Learned estimates of DFT results for materials that may not exist (not first-principles results).

orthorhombic GaYO₃ (Pna2₁, no. 33) by ML-r2SCAN → birefringence Δn 0.025
monoclinic SiP₂PtO₉ (Pc, no. 7) by ML-HSE06 → birefringence Δn 0.084